Surrogate-model predictions

ML-predicted r2SCAN+rVV10 predicts that P-4m2 Ga2AsP(100) [zincblende (110)] covered by Pmmn Ag3Sn(100) (remark: this method failed a lab check: work of separation) has a W_sep of 0.93 J m-2. ML-predicted r2SCAN+rVV10 predicts that Fddd TiGe2(111) covered by Pm-3m SrHg(100) has a W_sep of 1.93 J m-2. ML-predicted r2SCAN+rVV10 predicts that Fm-3m CaF2(110) covered by P63/mmc Zr(0001) (remark: this method failed a lab check: work of separation) has a W_sep of 0.94 J m-2. ML-predicted r2SCAN+rVV10 gives P4132 Nb3Al2C(100) on C2/c Nb2O5(111) (remark: this method failed a lab check: work of separation) a W_sep of 2.85 J m-2. ML-predicted r2SCAN+rVV10 predicts that R-3m RbSmS2(0001) covered by Fm-3m DyH2(111) (remark: this method failed a lab check: work of separation) has a W_sep of 0.1 J m-2. ML-predicted r2SCAN+rVV10 predicts that P-62m Pd2Si(10-10) on Cmc21 MoP2(010) has a W_sep of 2.14 J m-2. ML-predicted r2SCAN+rVV10 predicts that F-43m GaAs(110) covered by R-3m Bi(0001) (remark: this method failed a lab check: work of separation) has a W_sep of 0.4 J m-2. ML-predicted r2SCAN+rVV10 predicts that Fm-3m NdTe(100) covered by Pm-3m TmTl(111) has a W_sep of 1.24 J m-2. ML-predicted r2SCAN+rVV10 gives R-3c RhF3(01-12) covered by Pnnm OsP2(010) a W_sep of 1.95 J m-2. ML-predicted r2SCAN+rVV10 predicts that Pmmn Cu3Sn(100) on P-3m1 SrMg2Sb2(0001) (remark: this method failed a lab check: work of separation) has a W_sep of 0.95 J m-2. ML-predicted r2SCAN+rVV10 predicts that C2/c Ba2ZnO3(001) covered by P21/m HfTe3(001) (remark: this method failed a lab check: work of separation) has a W_sep of 0.48 J m-2. ML-predicted r2SCAN+rVV10 predicts that P6/mmm ZrB2(10-11) covered by P6/mmm BaAg5(10-10) has a W_sep of 1.92 J m-2. ML-predicted r2SCAN+rVV10 gives P42/mnm SnO2(110) covered by Cc Cu2SiSe3(010) a W_sep of 1.03 J m-2. ML-predicted r2SCAN+rVV10 gives P4/mbm Nb3B2(110) covered by I4/mcm Ta2Ni(110) a W_sep of 5.47 J m-2. ML-predicted r2SCAN+rVV10 predicts that R-3m CuGaO2(01-12) covered by P63/mmc LaSeF(0001) has a W_sep of 0.67 J m-2. ML-predicted r2SCAN+rVV10 gives Cmcm BaPd(010) covered by Fm-3m Th(110) a W_sep of 1.34 J m-2.